compound & symmetry & theory & longitudinal acoustic velocity [km s⁻¹] \\
\hline
GeV(PS$_{4}$)$_{2}$ & P1 & ML-r2SCAN+U & 4.06 \\
Hf$_{3}$Ba$_{3}$PtBi$_{2}$ & P$\bar{6}$2m & ML-r²SCAN & 2.99 \\
Nb$_{2}$Fe$_{2}$Rh & P4/mbm & ML-r²SCAN & 5.77 \\
Cr$_{3}$CuAg & Cmcm & ML-r²SCAN & 4.82 \\
CoTe$_{4}$Pt & I$\bar{4}$2m & ML-r²SCAN & 3.33 \\
CsIr$_{2}$Si$_{2}$ & I4/mmm & ML-r²SCAN & 3.53 \\
Ta3Zn3CoNi5Ru6 & R-3m & ML-r²SCAN & 5.54 \\
CaCo$_{6}$Pt$_{6}$ & Immm & ML-r²SCAN & 4.51 \\
Ga$_{5}$Cu$_{2}$RhO$_{11}$ & R3 & ML-r²SCAN & 6.83 \\
K$_{2}$Na$_{3}$TaS$_{7}$ & P$\bar{1}$ & ML-r2SCAN+rVV10 & 3.59 \\
TeInTcO₆ & P3̄1c & ML-r²SCAN & 6.24 \\
SrCo(SeO$_{4}$)$_{2}$ & R$\bar{3}$ & ML-r2SCAN+U & 4.68 \\
Ca2Pd5Al5 & Pmmm & ML-r²SCAN & 5.52 \\
TaFe2CuNi3 & Ama2 & ML-r²SCAN & 5.29 \\
Ce$_{2}$N$_{3}$ & P$\bar{3}$m1 & ML-r²SCAN & 5.63 \\
HfTaNi$_{2}$ & Amm2 & ML-r²SCAN & 4.48 \\
Y$_{2}$NiGe$_{2}$ & P4/mbm & ML-r²SCAN & 5.20 \\
Sr3MgCu4Pd17Pt2 & P3m1 & ML-r²SCAN & 4.29 \\
Ga$_{2}$PdNi$_{2}$PtAl$_{2}$ & P$\bar{4}$m2 & ML-r²SCAN & 4.93 \\
Mn$_{3}$Co$_{6}$Cu$_{3}$WN$_{4}$ & Fmmm & ML-r²SCAN & 5.91 \\
Sr$_{4}$Au$_{3}$Bi & I4/mmm & ML-r²SCAN & 2.86 \\
Mg$_{2}$FeTiO$_{6}$ & Imm2 & ML-r²SCAN & 8.20 \\
Ba$_{3}$Ge$_{2}$As$_{4}$ & C2/c & ML-r2SCAN+rVV10 & 3.79 \\
Tb$_{3}$Zr$_{2}$ & P4$_{2}$/mnm & ML-r²SCAN & 3.47 \\